{"compound": "Ca6Ni9Sn10As10", "space_group": "Fm-3m", "system": "As migration by the vacancy mechanism, path: the easiest", "method": "ML-r²SCAN on a learned potential's paths", "migration energy [eV]": 1.41}